Estimates from a network trained on simulations (not first-principles results):

crystal & space group & system & method & remark & result \\
\hline
MnO₇PTi₂ & P1 & - & ML-r2SCAN+U & - & predicted bandgap energy 1.52 eV \\
La₂OS₂ & P2₁/c & pair of O_S and S_O antisite defects, charge: 0 & ML-r²SCAN & - & total energy change on exchanging the positions of two nearby atoms 2.13 eV \\
WB₂ (0001)/SrS (100) interface & - & - & ML-r2SCAN+rVV10 with HSE06 band edges & this method failed a lab check & E_c − E_F at the interface 0.30 eV \\
amorphous Hf43B32Al25 oxide & - & - & ML-r²SCAN & a learned potential made the glass & static dielectric constant ε_0 11.3 \\
Rh (110)/Fe₃Si (111) & - & - & ML-r2SCAN+rVV10 & this method failed a lab check & interface separation energy 5.68 J/m2 \\
BiC₄In₃Ti & P4̄2₁m & pair of In_Ti and Ti_In antisite defects, charge: 0 & ML-r²SCAN & - & total energy change on exchanging the positions of two nearby atoms 1.46 eV \\
bilayer CaBr₂(H₂O)₂ & - & - & ML-r2SCAN+rVV10 & this method failed a lab check & separation work 0.367 J/m2 \\
CrZnGe & I4/mmm & - & ML-r²SCAN & - & predicted bandgap energy 0.00 eV \\
CoGaNiZn & F4̄3m & - & ML-r²SCAN & - & plasma energy 4.85 eV \\
K₂O₇V₂Zn & C2/c & - & ML-r²SCAN & - & optical dielectric constant 3.09 \\
GaN (0001)/Nb₅Si₃ interface & - & - & ML-r²SCAN & - & interfacial energy per unit area (γ_int) 1.95 J/m2 \\
PdSbSr & P6̄m2 & (202̄1) facet & ML-r²SCAN & - & WF 3.62 eV \\
amorphous Si52Al32Zn16 oxide & - & - & ML-r²SCAN & a learned potential made the glass & static dielectric constant ε_0 6.04 \\
a-Ti₀.₆₆Si₀.₂₃Al₀.₁₁O₁.₉₄₅ & - & - & ML-r2SCAN+rVV10 & a learned potential made the glass & volumetric mass density 3.37 g/cm³ \\
NiPt3H2 & R-3m & (01-18) surface & ML-LDA & - & E_surf 1.58 J/m2 \\
Al₅NiY₃ & P6̄2m & - & ML-r²SCAN & - & plasma energy 2.92 eV \\
InAlP₂ (110)/La₃S₄ interface & - & - & ML-r²SCAN & - & interfacial energy per unit area (γ_int) 0.53 J/m2 \\
HfB₂ (101̄1)/ScAlN₂ (100) [wurtzite (11-20)] interface & - & - & ML-r2SCAN+rVV10 with HSE06 band edges & this method failed a lab check & E_c − E_F at the interface 1.65 eV \\
Mo2S3 on 6H-SiC(0001) & - & - & ML-r²SCAN & - & interfacial energy per unit area (γ_int) 1.79 J/m2 \\
Ba6Au5Sn & Immm & - & ML-r2SCAN, quasi-harmonic to first order & - & average linear CTE at 300 K (r2SCAN) 19.6 ×10⁻⁶ K⁻¹ \\
Au₆Ca₂Ga₇Pt₂Y & Cm & - & ML-r²SCAN & - & predicted bandgap energy 0.00 eV \\
Li3Al & Pm-3m & (110) surface & ML-RPBE & - & DFT (RPBE) adsorption energy for H* -0.40 eV \\
In (101)/Al-terminated Ti₂AlC (0001) & - & - & ML-r2SCAN+rVV10 & this method failed a lab check & work of interfacial separation per unit area 1.49 J/m2 \\
stack with a mixed oxide of phosphorus (75%) and rubidium (25%) between amorphous SiO₂ and amorphous HfO₂ & - & - & ML-r²SCAN & a learned potential made the glass; this method failed a lab check; the HfO2 is largely crystalline & Vth change -0.977 V \\
Ca₁₆O₄₇SSn₁₆ & Fmm2 & - & ML-r²SCAN & - & formation enthalpy -2.43 eV per atom \\
Al₄CuInSe₈ & C2 & substitutional Sn impurity at the In site (SnIn), under the most favorable growth conditions for the defect & ML-r2SCAN with HSE06 band edges & further charges may be stable & formation energy (E_F = E_g/2) 0.56 eV \\
B₅Ir₂RhW₂ & Imm2 & (011) facet & ML-r²SCAN & - & E_surf 2.78 J/m2 \\
Ca3PtO & Pm-3m & - & ML-r²SCAN & - & predicted bandgap energy 0.00 eV \\
C₈H₁₂GaTlO₁₀ & P1̄ & - & ML-r2SCAN+rVV10 & - & shear modulus G 10.1 GPa \\
TiS₃ monolayer/Ta (110) interface & - & - & ML-r2SCAN+rVV10 & - & rigid work of separation 6.40 J/m2 \\
Ba₅N₆Si₂ & P2₁2₁2₁ & (001) facet, from the bulk band edges & ML-HSE & - & ionisation energy 1.91 eV \\
Bi₃FO₁₄P₂ & P1 & 300 K & ML-r2SCAN+U & - & lattice thermal conductivity κ_pure of isotopically pure material 1.30 W/mK \\